Machine-learning estimates (not calculations)

ML-r²SCAN+rVV10 with HSE06 band edges gives Sc(0001)/zircon-structured YVO4(100) an n-SBH of 0.27 eV.
ML-r2SCAN meta-GGA predicts that Ag2 Ga1 S4 Zn1 (space group I-42m) has a K0 of 69 GPa.
ML-r²SCAN+rVV10 with HSE06 band edges predicts that monolayer ZrS3 on TaC(100) (remark: this method failed a lab check) has an n-SBH of 0.01 eV.
ML-r²SCAN+rVV10 predicts that amorphous In44Sn41Ga15 oxide (remark: a learned potential made the glass) has a ΔEf of -1.80 eV per atom.
ML-HSE06 hybrid DFT predicts that Ba3 Ga1 N3 (space group P6_3/m) has a heat of formation of -0.50 eV per atom.
ML-r²SCAN and r²SCAN+rVV10 predicts that K6MnS4 (space group P63mc) has an ε∞ of 3.38.
ML-r2SCAN meta-GGA predicts that the (221) facet of silicon diselenide (space group Fd-3m) has a surface formation energy of 0.16 J/m2.
ML-r²SCAN with HSE06 band edges gives antisite arsenic on the bismuth sublattice (As_Bi) in bismuth(III) arsenate (space group I4_1/amd) (remark: further charges may be stable) a (+/0) thermodynamic transition level above the valence band edge of 0.91 eV.
ML-r2SCAN meta-GGA predicts that NiSb2 on a 3C-SiC(100) substrate has an interfacial energy of 1.65 J/m2.
ML-r2SCAN meta-GGA gives a-Si0.66Al0.34O1.83 (remark: a learned potential made the glass) a formation energy E_f of -2.96 eV per atom.
ML-r2SCAN meta-GGA predicts that YSe on InAlAs2(110) has an interfacial energy of -0.02 J/m2.
ML-r2SCAN meta-GGA gives Bi2 Sb1 Te5 (space group P-3m1) a K0 of 21.0 GPa.
ML-r2SCAN meta-GGA gives Ag4 Al1 B1 Ga2 Te8 (space group Pcca) an ε(0) of 11.7.
ML-r2SCAN meta-GGA gives Ta2C on an AlAs(001) substrate an interfacial energy of 1.48 J/m2.
ML-r2SCAN meta-GGA predicts that Ag2HgSiS4 (space group I-42m) has an optical dielectric constant calculated with r2SCAN of 6.90.
ML-HSE06 hybrid DFT gives substitutional chlorine on the oxygen site (Cl_O) in columbite magnesium niobate (remark: further charges may be stable) a (0/-) thermodynamic transition level above the valence band edge of 4.16 eV.
ML-r²SCAN+U predicts that Cr1 In1 O6 Sr3 (space group R-3c) (remark: without LO-TO splitting) has a highest Γ-point phonon frequency of 603 1/cm.
ML-r2SCAN meta-GGA gives a-Al2O3 with a crystalline VN overlayer, with 7 interfacial O atoms per nm² (remark: a learned potential made the glass) an unrelaxed Wad of 2.91 J/m2.
ML-r2SCAN meta-GGA gives I2NbPt4Ge3 (space group P-4m2) a plasma frequency ωp of 2.81 eV.
ML-r²SCAN+rVV10 gives the cubic CaS(100)/perovskite YCrO3(100) interface (remark: this method failed a lab check) a work of separation of 0.96 J/m2.
ML-r2SCAN meta-GGA gives B1 La3 Sc8 Sn4 Ti3 Y1 (space group Pmmn) a K0 of 65 GPa.
ML-r2SCAN meta-GGA predicts that the (100) facet of Ce6 Fe2 Mg1 (space group Immm) has a work function of 2.83 eV.
ML-r²SCAN with HSE06 band edges gives HfOs on an AlSb(001) substrate (remark: this method failed a lab check) an n-SBH of 1.02 eV.
ML-r2SCAN meta-GGA gives the (112) facet of Ge1 Mn1 Ni1 (space group Pnma) a surface formation energy of 1.44 J/m2.